Learned estimates of DFT results.

| crystal | method | remark | interface separation energy [J/m²] |
|---|---|---|---|
| lead(111)–yttrium tantalate (−111) interface | ML-r²SCAN+rVV10 | this method failed a lab check | 0.4 |
| calcium(001)–Sr-ended strontium zirconate (010) interface | ML-r²SCAN+rVV10 | this method failed a lab check | 1.0 |
| platinum(001)–vanadium monoboride (101) interface | ML-r²SCAN+rVV10 | this method failed a lab check | 4.9 |
| chromium(110)–B-ended magnesium diboride (0001) interface | ML-r²SCAN+rVV10 | this method failed a lab check | 5.8 |